formula, space group, case, functional, ionization potential (IP) [eV]
NaH6TeO6F, R3, "(10-14) facet, from the bulk band edges", ML-r2SCAN+rVV10, 7.76
SiTeSe, P2_1/c, "(1 1 2) facet, from the bulk band edges", ML-HSE, 6.03
barium magnesium disilicate, C2/c, "(1 1 0) facet, from the bulk band edges", ML-r²SCAN, 6.65
Ra2MnF6, P2_1/c, "(1 0 -1) facet, from the bulk band edges", ML-r2SCAN+U, 4.88
LaSi3N5, P2_12_12_1, "(2 0 1) facet, from the bulk band edges", ML-HSE, 5.92
double perovskite OsYSr2O6, -, "(0 1 0) facet, from the bulk band edges", ML-r²SCAN, 4.80
In4Al2SrF14, P2_1/m, "(0 2 1) facet, from the bulk band edges", ML-HSE, 6.21
ZnNa2GeS4, Pc, "(0 1 1) facet, from the bulk band edges", ML-r²SCAN, 5.91